Formula  Symmetry  Theory  Band gap pressure coefficient [meV/GPa]
Fe3Sb4O6I6  No. 160  ML-r2SCAN+U  -14
Sr3Sc2S8  No. 5  ML-r2SCAN+U  -24
Ti2Te2AsPSe20  No. 53  ML-r2SCAN+rVV10  -52
CdLu2O4  No. 63  ML-DFT (r2SCAN)  14
Ge3P2N2  No. 44  ML-DFT (r2SCAN)  8
MnB2O4  No. 141  ML-r2SCAN+U  -15
Ir2As2S6  No. 7  ML-r2SCAN+rVV10  -31
SrAl2O4  No. 63  ML-DFT (r2SCAN)  35
BaAg2SiSeS3  No. 8  ML-r2SCAN+rVV10  -9
C10H26O6As2Sn  No. 2  ML-r2SCAN+rVV10  59
LiBiO2  No. 87  ML-r2SCAN+rVV10  -126
Zn6MnO8  Fm-3m  ML-r2SCAN+U  8
Zr4P6N12S  No. 217  ML-DFT (r2SCAN)  9
ZnSnAsP  No. 24  ML-r2SCAN+rVV10  76
MgW2O7  No. 11  ML-DFT (r2SCAN)  9
N2H5LiS  No. 14  ML-r2SCAN+rVV10  138
Na2SC2  No. 164  ML-DFT (r2SCAN)  15
MgAlZnCo3S8  No. 166  ML-r2SCAN+rVV10  -10
Tl2CuO4  I41/a  ML-r2SCAN+U  10
CaAgScSe3  P21/m  ML-DFT (r2SCAN)  -31
BaCu2GeOS3  Cm  ML-r2SCAN+rVV10  51
Cd4Be3Si3O12Se  No. 218  ML-DFT (r2SCAN)  43
Y5Mo2O12  No. 12  ML-r2SCAN+U  -2
NaSr4Al2B8O18Cl3  No. 102  ML-DFT (r2SCAN)  44